Estimates, from a fitted model

# ML-estimated E_g [electron volts]; ML-estimated volume per atom [Å³]
Cs2DyAg3Te4 1.5 33.4
Sr0.05Pb0.95Se 0.30 28.9
Cs2SnBr0.2Cl5.8 4.5 31.1
YNiOSe 0.9 16.10
Gd2ZnCuO5 2.3 12.46
MgSi2 0.77 20.1
La6WO12 3.6 15.75
Mg2SnSi0.8Ge0.2P4 [I-4, no. 82] 2.0 22.7